Predictions of a model fitted to DFT for possibly hypothetical materials.

HfZr3O8 in P1, Na at an interstitial site by an ML model of the study of a defect (r2SCAN, against HSE06's band edges, with one trapped carrier's self-interaction removed) (remark: further charges may be stable) => formation energy of the defect with the Fermi level at mid-gap, under growth conditions that favour it 1.96 eV
ZnS in P3m1, Al atom occupying a Zn lattice site, at the defect's most favorable μ limit by ML-r2SCAN with HSE06 band edges (remark: further charges may be stable) => defect formation energy with E_F halfway between the VBM and CBM -0.32 eV
K2Ge2Te3 in P2_13, H at an interstitial site by an ML model of the study of a defect (r2SCAN, against HSE06's band edges) (remark: further charges may be stable) => formation energy of the defect with the Fermi level at mid-gap, under growth conditions that favour it 1.48 eV
MgIn2Se2Te2 in F-43m, Mg vacancy, at the defect's most favorable μ limit by ML-r2SCAN+rVV10 with HSE06 band edges (remark: further charges may be stable) => defect formation energy with E_F halfway between the VBM and CBM 1.40 eV
LiLa4CuO8 in Cmmm, interstitial Li, in the growth that favours it most by ML-r2SCAN with HSE06 band edges (remark: further charges may be stable) => defect formation energy with E_F halfway between the VBM and CBM 0.82 eV
NaTmW2O8 in P2/c, antisite Tm on the Na sublattice, at the defect's most favorable μ limit by ML-r2SCAN with HSE06 band edges (remark: further charges may be stable) => defect formation energy with E_F halfway between the VBM and CBM -1.35 eV
ZnBe2Te3 in P42nm, Te vacancy, in the growth that favours it most by ML-r2SCAN with HSE06 band edges (remark: further charges may be stable) => defect formation energy with E_F halfway between the VBM and CBM 2.68 eV
CuGa2SbTe2 in I-4m2, Ga vacancy, at the defect's most favorable μ limit by ML-r2SCAN+rVV10 with HSE06 band edges (remark: further charges may be stable) => defect formation energy with E_F halfway between the VBM and CBM 1.31 eV